Estimates for ideal, clean interfaces

compound  theory  remark  ideal work of separation [J m⁻²]
MgB2 (10-10) grown on PtSi (100)  surrogate r²SCAN+rVV10  -  3.2
R-3c Zr3O(10-11) on Pnma SrNbO3(010)  surrogate r²SCAN+rVV10  -  2.4
MnIr (110) grown on Rh (111)  surrogate r²SCAN+rVV10  -  5.1
Rh(001) on V-ended VB2(0001) (aluminium diboride structure)  surrogate r²SCAN+rVV10  this method has passed no lab check, and failed one on pairs that react  6.7
P63/mmc Ti3AlC2(0001) on Fm-3m NaCl(100)  surrogate r²SCAN+rVV10  this method failed a lab check: work of separation  0.6
Sc (0001)/BaO (001) (rock salt structure) interface  surrogate r²SCAN+rVV10  this method failed a lab check: a work of adhesion's change between two substrates  1.3
Fm-3m AgBr(110) on R-3m RbTbS2(10-14)  surrogate r²SCAN+rVV10  -  0.8
Fd-3m ScNi2(110) on I41/a CaWO4(112)  surrogate r²SCAN+rVV10  this method failed a lab check: work of separation  1.4
Po (100) grown on Yb (111)  surrogate r²SCAN+rVV10  -  1.7
Pnma PdGe(011) on Pmmn RuB2(001)  surrogate r²SCAN+rVV10  -  2.7
tetragonal YSi2 (001) grown on TiSi2 (111) [Fddd]  surrogate r²SCAN+rVV10  -  2
InTe (111) grown on Hf5Ge3 (10-11)  surrogate r²SCAN+rVV10  -  2.2